Output of a DFT surrogate for real and hypothetical materials.

Calculations on Tl4AlLi2H5BrO6 [P4/m] with ML-r²SCAN+rVV10 yield an electron effective mass of 0.63 m₀.
With ML-r²SCAN, we obtain for C18H11IN2O [P-1] a modulus of rigidity of 4.52 GPa.